# Surrogate-model predictions for possibly hypothetical materials (not calculations)

Formula	Space group	Method	Remark	Result
TaNi₉Si₂	P1̄	ML-r2SCAN meta-GGA	-	predicted energy gap 0.00 eV
LaZr gate on amorphous alumina	-	ML-r2SCAN meta-GGA	a learned potential made the glass	unrelaxed work of adhesion 2.88 J m⁻²